1L-MoSSe (S side down) in contact with CoSi₂ (111) | ML-r2SCAN+rVV10 | unrelaxed work of separation: 0.41 J/m²
monolayer SnO on Ca2N | ML-r2SCAN+rVV10 | unrelaxed work of separation: 1.30 J/m²
1L-Sb₂Te₃ in contact with NiSi₂ (111) | ML-r2SCAN+rVV10 | unrelaxed work of separation: 0.59 J/m²
monolayer antimonene on Cu3Au(111) | ML-r2SCAN+rVV10 | unrelaxed work of separation: 1.13 J/m²
1L-h-BN in contact with Co (10-10) | ML-r2SCAN+rVV10 | unrelaxed work of separation: 0.53 J/m²
monolayer MoS2 on Ti2CCl2 | ML-r2SCAN+rVV10 | unrelaxed work of separation: 0.30 J/m²
1L-PtTe₂ in contact with Y (0001) | ML-r2SCAN+rVV10 | unrelaxed work of separation: 2.14 J/m²
1L-ZrS₃ in contact with Nb₂CS₂ | ML-r2SCAN+rVV10 | unrelaxed work of separation: 0.29 J/m²
1L-GeSe in contact with Bi (01-12) | ML-r2SCAN+rVV10 | unrelaxed work of separation: 0.44 J/m²
1L-GeSe in contact with Pt (111) | ML-r2SCAN+rVV10 | unrelaxed work of separation: 2.17 J/m²
1L-WSi₂N₄ in contact with Ru (10-11) | ML-r2SCAN+rVV10 | unrelaxed work of separation: 0.61 J/m²
1L-GaTe in contact with Hf (0001) | ML-r2SCAN+rVV10 | unrelaxed work of separation: 1.83 J/m²